Machine-learning estimates, not calculations

Crystal; Functional; Remark; Interfacial work of separation [J/m²]
CuScO2(11-22) with a ZnCN2(110) overlayer; ML-r²SCAN+rVV10; -; 1.3
tetragonal GeO2(110) with an YB2(10-10) overlayer; ML-r²SCAN+rVV10; this method failed a lab check: work of separation; 2.5
Pm-3m LaPb3(100) on Pm-3n V3Ge(100); ML-r²SCAN+rVV10; -; 2.6
I4/mcm Ta2B(211) on I4/mmm VNi3(001); ML-r²SCAN+rVV10; -; 5.4
R-3m TlBiS2(10-14) on Pm-3m Mg3NF3(100); ML-r²SCAN+rVV10; -; 0.9
LaMg2(100) with a LaRh2(100) overlayer; ML-r²SCAN+rVV10; -; 3
TiAl(101) with a Ta3S2(010) overlayer; ML-r²SCAN+rVV10; -; 1.6
Im-3m Cs(111) on P6222 NbGe2(0001); ML-r²SCAN+rVV10; -; 0.9
Ir(110) with a TaO2(100) overlayer; ML-r²SCAN+rVV10; -; 2.6
Al3Sc(111) on B-ended NbB2(0001) (aluminium diboride structure); ML-r²SCAN+rVV10; this method has passed no lab check, and failed one on pairs that react; 3.1
FePd(001) with a LaPb3(110) overlayer; ML-r²SCAN+rVV10; -; 2.2
Ta2N(10-10) with a Ti5Te4(110) overlayer; ML-r²SCAN+rVV10; -; 2.3
TaN(10-10) (P-6m2) with a NbAs(101) overlayer; ML-r²SCAN+rVV10; -; 1.8
Rh(111) bonded to SnO2-terminated BaSnO3(001) (cubic perovskite structure); ML-r²SCAN+rVV10; this method failed a lab check: a work of adhesion's change between two substrates; 2
BeS(110) with a Nb3Si(100) overlayer; ML-r²SCAN+rVV10; this method failed a lab check: work of separation; 1.5
Na2O(110) with a Sc2Se3(001) overlayer; ML-r²SCAN+rVV10; -; 1.6
Li(111) with a BaMoO3(111) overlayer; ML-r²SCAN+rVV10; -; 1.7
YPt3(111) with an Ag3Sn(100) overlayer; ML-r²SCAN+rVV10; -; 2.7
Cu2CdSiTe4(110) with a fcc Co(110) overlayer; ML-r²SCAN+rVV10; this method failed a lab check: work of separation; 1.9
Pd(111) with a Ta2B(101) overlayer; ML-r²SCAN+rVV10; -; 5
Ag2BaS2(0001) with a MgO(100) overlayer; ML-r²SCAN+rVV10; -; 0.6
Ti3AlN(100) with a Co2FeAl(110) overlayer; ML-r²SCAN+rVV10; -; 3.7
RbI(100) with a cubic CdS(100) overlayer; ML-r²SCAN+rVV10; -; 0.3
Zr(0001) bonded to NbB(111) (CrB structure); ML-r²SCAN+rVV10; this method has passed no lab check, and failed one on pairs that react; 4.5
R-3m CdCl2(0001) on R-3m TlErS2(0001); ML-r²SCAN+rVV10; -; 0.2
ScSe(100) with an In(110) overlayer; ML-r²SCAN+rVV10; -; 0.9
ZnRh2O4(100) with a TiC(100) overlayer; ML-r²SCAN+rVV10; this method failed a lab check: work of separation; 2.5
ZnGa2O4(100) with a KGa3(112) overlayer; ML-r²SCAN+rVV10; -; 1.5
LuMg(100) with a Co2AlSi2(01-11) overlayer; ML-r²SCAN+rVV10; -; 3.3
MnF2(100) with a TiAl(110) overlayer; ML-r²SCAN+rVV10; this method failed a lab check: work of separation; 1.5
I41/a CaMoO4(001) on Pna21 CdP2(010); ML-r²SCAN+rVV10; -; 0.4
RbLuO2(0001) with a Nb5Si3(101) overlayer; ML-r²SCAN+rVV10; this method failed a lab check: work of separation; 0.5